Surrogate-model predictions

monoclinic HfO2 (P21/c), nearest-neighbor F_{O}–Li_{i} pair by ML-predicted DFT-HSE06 (remark: shallow levels aren't counted) -> (0/2+) transition level above the valence band 5.02 eV
4H-SiC, nearest-neighbor O_{Si}–Pd_{Si} pair by ML-DFT-HSE06 (remark: shallow levels aren't counted) -> (0/+) donor level above the valence band 0.88 eV
β-Ga2O3, nearest-neighbor Li_{Ga}–V_{Ga} pair by estimated DFT-HSE06 -> pair binding energy (energy released on pairing) for (Li_{Ga}–V_{Ga})^{×} from Li_{Ga}′ + V_{Ga}^{•} 1.21 eV
Si, nearest-neighbor Bi_{Si}–Cr_{i} pair by estimated DFT-HSE06 -> pair binding energy (energy released on pairing) for (Bi_{Si}–Cr_{i})^{•} from Bi_{Si}^{×} + Cr_{i}^{•} 0.26 eV
m-ZrO2, nearest-neighbor Cu_{Zr}–Sr_{Zr} pair by ML-estimated DFT-HSE06 (remark: shallow levels aren't counted) -> (3-/2-) triple acceptor level above the valence band 1.83 eV
AlN, nearest-neighbor Be_{Al}–Se_{N} pair by ML-predicted DFT-HSE06 -> pair binding energy (energy released on pairing) for (Be_{Al}–Se_{N})^{•••} from Be_{Al}^{×} + Se_{N}^{•••} 2.26 eV
rhombohedral LaAlO3 (R-3c), nearest-neighbor Zr_{La}–Ni_{i} pair by ML-DFT-HSE06 -> pair binding energy (energy released on pairing) for (Zr_{La}–Ni_{i})^{•} from Zr_{La}^{•} + Ni_{i}^{×} 0.58 eV
GaAs, complex formed by a Be atom occupying a Ga lattice site and a vanadium interstitial defect by estimated DFT-HSE06 -> pair binding energy (energy released on pairing) for neutral defects 1.7 eV
ZnSe, nearest-neighbor C_{Se}–Ti_{Zn} pair by estimated DFT-HSE06 -> pair binding energy (energy released on pairing) for (C_{Se}–Ti_{Zn})′ from C_{Se}′′ + Ti_{Zn}^{•} 1.29 eV
wurtzite ZnO (P63mc), C on O's site next to Si on Zn's site by ML-DFT-HSE06 -> pair binding energy (energy released on pairing) for (C_{O}–Si_{Zn})^{×} from C_{O}′ + Si_{Zn}^{••} + e⁻ 1.73 eV
GaN, nearest-neighbor La_{Ga}–O_{N} pair by ML-estimated DFT-HSE06 -> pair binding energy (energy released on pairing) for Fermi level in the middle of the gap 0.56 eV